Surrogate-model predictions

According to estimated r2SCAN, Ti atom at an interstitial site carrying total charge +2 in 3C-SiC has a migration barrier of 2.58 eV.
According to surrogate r2SCAN, O-site As with an adjacent O vacancy in the +1 charge state in ZrO2 (tetragonal) has a long-range migration barrier of 2.18 eV.
At the ML-HSE06 level, the first-neighbour pair formed by the Cu_i defect and the O_i defect in monoclinic HfO2 shows a binding energy for Cu_i(+2) + O_i(0) → Cu_i–O_i(+2) of 0.26 eV.
At the ML-predicted HSE06 level, Li on Al's site next to Re on Al's site in wurtzite AlN (remark: shallow levels aren't counted) shows a 0/-1 level relative to the VBM of 3.17 eV.
According to ML-predicted HSE06, Ni on B's site next to Sr on B's site in h-BN has a fixed-charge binding energy for Ni_B(0) + Sr_B(0) → Ni_B–Sr_B(0) of 1.74 eV.